Rough figures, taken from calculations and perturbed at random

Within approximate HSE06, Ba on the Hf site next to substitutional Zr on the Hf sublattice in monoclinic HfO2 in P21/c (remark: the host may rearrange around Ba_Hf–Zr_Hf(+1); a lower state of Ba_Hf–Zr_Hf(+1) may be missing; the host may rearrange around Ba_Hf(+1); a lower state of Ba_Hf(+1) may be missing) is found to have a binding energy (positive if they attract) (Ba_Hf(+1) + Zr_Hf(0) → Ba_Hf–Zr_Hf(+1)) of -0.01 eV.